1. SrMg(CS3)2 (Pmc21), Sc on Mg's site: ML-r²SCAN with HSE06 band edges (remark: further charges may be stable) (0/−) defect level above the top of the valence band 2.74 eV
2. ordered Ga1.75Al0.25Se5 (#8): ML-r2SCAN electron effective mass m* 0.54 m_e
3. Nb3Ta6Ge4O6 (#10), (1 0 0) surface: ML-r2SCAN γ_surf 0.77 J m⁻²
4. SmMnSe2O6Br (#2), at T = 300 K: ML-r²SCAN+U kL (no isotope scattering) 1.45 W/(m K)
5. junction between GaAs and Zn0.875Mg0.125Se, pseudomorphic on GaAs(001): ML-HSE06 + spin-orbit coupling (remark: this method failed a lab check) conduction band lineup (second layer measured from the first layer) 0.11 eV
6. La2Te2ClF (#62): ML-r2SCAN electronic part of the relative permittivity at the r²SCAN level 7.11
7. Zn2Ni5 (#66), (0 1 1) surface: ML-r2SCAN work function 4.60 eV
8. YP3O9 (P21/m), Si on P's site, in the growth that favours it most: ML-r²SCAN with HSE06 band edges (remark: further charges may be stable) formation energy for EF in the middle of the band gap 0.41 eV